Predictions of a model fitted to DFT for real and hypothetical materials (not calculations):

When In2 S8 Zn5 (P2, No. 3) is calculated with ML-r2SCAN, the average electron effective mass is 0.223 m_0.
We ran ML-HSE06 with spin-orbit coupling where it matters, over all directions on Lu3 Na4 O16 Pb4 Sc1 (I-4, No. 82) and found that its average electron effective mass is 0.43 m_0.
We ran ML-r2SCAN on YAsO4 (I41/a) and found that its average electron effective mass is 0.56 m_0.
When Ag1 Br4 Li1 O4 V2 (P2/c, No. 13) is calculated with ML-r2SCAN, the average electron effective mass is 7.9 m_0.
When F4 Mn1 (I41md, No. 109) is calculated with ML-r2SCAN+U, the average electron effective mass is 2.35 m_0.
When Ca2TaN3 (Cmce) is calculated with ML-r2SCAN, the average electron effective mass is 0.69 m_0.
We ran ML-r2SCAN on Y9In3Se4N8O2 (Cc) and found that its average electron effective mass is 0.60 m_0.
When Be1 Cl3 Cs1 (R3m, No. 160) is calculated with ML-r2SCAN+rVV10, the average electron effective mass is 0.46 m_0.
When Ba2 O7 V2 (C2/m, No. 12) is calculated with ML-r2SCAN, the average electron effective mass is 3.6 m_0.
We ran ML-r2SCAN+U on Al1 Fe1 Ge2 O7 (P-1, No. 2) and found that its average electron effective mass is 26.1 m_0.
We ran ML-r2SCAN on Cu1 Hg8 O16 Zn7 (P-1, No. 2) and found that its average electron effective mass is 1.10 m_0.
When monoclinic Tm2O3 is calculated with ML-r2SCAN, the average electron effective mass is 1.03 m_0.